Estimated by a model fitted to DFT

Compound  Method  Remark  Result
film of titanium dioxide (100) (P42/mnm) on sodium chloride (100) (Fm-3m)  surrogate r2SCAN+rVV10  -  work per unit area to separate the interface into two free surfaces 0.21 J/m²
film of Y4C5 (110) (Pbam) on zirconium (10-10) (P63/mmc)  surrogate r2SCAN+rVV10  -  work per unit area to separate the interface into two free surfaces 2.63 J/m²
film of titanium ditelluride (0001) (P-3m1) on nickel disilicide (111) (Fm-3m)  surrogate r2SCAN+rVV10  -  work per unit area to separate the interface into two free surfaces 0.77 J/m²
Hf(0001) on C-ended W2C(110) (ζ-Fe2N structure)  surrogate r2SCAN+rVV10  this method has passed no lab check, and failed one on pairs that react  reversible work per unit area to separate the interface into two free surfaces 4.79 J/m²
P4/mmm CoPt(001) on Ibam Ba2ZnAs2(010)  surrogate r2SCAN+rVV10  this method failed a lab check: work of separation  work per unit area to separate the interface into two free surfaces 1.7 J/m²
aluminum (001)/bismuth oxide (010) (bismite type) interface  surrogate r2SCAN+rVV10  this method failed a lab check: a work of adhesion's change between two substrates  reversible work per unit area to separate the interface into two free surfaces 1.06 J/m²
film of lanthanum hexaboride (111) (Pm-3m) on molybdenum phosphide (0001) (P-6m2)  surrogate r2SCAN+rVV10  -  work per unit area to separate the interface into two free surfaces 3.78 J/m²
film of magnesium oxide (100) (Fm-3m) on lithium sulfide (110) (Fm-3m)  surrogate r2SCAN+rVV10  -  work per unit area to separate the interface into two free surfaces 0.52 J/m²